# A fitted model's guesses for real and hypothetical materials (not calculations)

Formula & Space group & Functional & Remark & Result \\
\hline
amorphous Si78Ti22 oxide & - & ML-HSE06 & a learned potential made the glass & estimated band gap including tail states 5.1 eV \\
Pd8AgAl2 & Immm & ML-HSE06 & - & estimated bandgap energy 0.0 eV \\